crystal & symmetry & functional & predicted bandgap [eV] \\
\hline
Cs₄Cd₃Ni₃O₈ & C2/m & ML-HSE06 hybrid DFT & 2.88 \\